Predictions of a model fitted to DFT for known or invented materials (not calculations).

We ran ML-r²SCAN on W2TcFe3 (#166) and found that its free-carrier plasma energy without interband screening is 2.75 eV.
We ran ML-r²SCAN on LaScAg4 (P4/mmm) and found that its ε2^inter(2 eV) is 16.6.
When Mg6ZrTe8 (#65) is calculated with ML-HSE, the calculated density is 4.99 g/cm³.
When GeF2 (Pnma) is calculated with ML-r2SCAN shifted to the HSE06 gap, the static index of refraction (electronic only) is 1.75.
We ran ML-r²SCAN on CaFe2SnS6 (#146) and found that its bandwidth of the spin-wave dispersion is 132 meV.
We ran ML-r²SCAN on Ti9ZnCu2Ge3Te24 (#12) and found that its solar absorptance αs (opaque) is 56.5 %.
We ran ML-r²SCAN on Sr4Al4Zn9Ga3Au4 (#51) and found that its visible light transmittance of a 10 nm film is 19.4 %.
We ran ML-r²SCAN on BaFe4Ga12 (Im-3) and found that its bulk modulus −V(∂P/∂V) is 80 GPa.
We ran ML-r2SCAN+rVV10 shifted to the HSE06 gap on O3H10Cu2N14 (#2) and found that its real refractive index (589 nm) is 2.01.
When TiLa2Ir (#63) is calculated with ML-r2SCAN+rVV10, the plasmonic quality factor −ε1/ε2 at 633 nm is 0.19.
When an Al substitutional on Ge in ordered ZnGeAs1.5P0.5 (#5) (at the allowed chemical potentials that minimize its formation energy) is calculated with ML-r2SCAN with HSE06 band edges (remark: further charges may be stable), the defect formation energy at the valence band maximum (q = -1) is 0.53 eV.
We ran ML-r2SCAN+rVV10 on Ba12Cu7Te3S10 (Imm2) and found that its magnetization is 0.010 T.
We ran ML-r²SCAN on Ag2WO4 (silver tungstate) (#12) and found that its Pugh's ratio B/G is 4.83.
When K3ZnCl5 (#140) is calculated with ML-r2SCAN+rVV10, the cell volume per atom is 26.8 Å³ per atom.
We ran ML-r2SCAN+rVV10 shifted to the HSE06 gap on C24H20Be3N10O10 (P-1) and found that its double refraction at long wavelengths is 0.46.
We ran ML-r²SCAN on UPu2S6 (#71) and found that its ρλ product along the best axis is 91 ×10⁻¹⁶ Ω m².
When BaTeO3 (barium tellurite) (#1) is calculated with ML-r2SCAN+U, the Poisson ratio (ν) is 0.290.
We ran ML-r²SCAN on LiBe2BO4 (I-4) (at 300 K) and found that its wavenumber below which vibrational modes carry 90% of the heat current is 364 1/cm.
We ran ML-r2SCAN+U on Gd3CrO6 (R-3) (at 300 K) and found that its lattice thermal conductivity along [001] is 10.2 W/(m K).
When PuSi (plutonium monosilicide) (#62) is calculated with ML-r²SCAN, the P(EF) is 67 %.
When GdYO2Br2 (#99) is calculated with ML-r2SCAN+rVV10, the E_form (SOC) is -3.23 eV per atom.
We ran ML-r²SCAN on ScSb2Zn (P4/mmm) and found that its cell volume per atom is 22.5 Å³ per atom.
When Ti6BP2 (#160) is calculated with ML-r²SCAN, the ε2^inter(3 eV) is 14.9.
We ran ML-r²SCAN on La8AgZn2 (#8) and found that its cohesive energy is 3.53 eV per atom.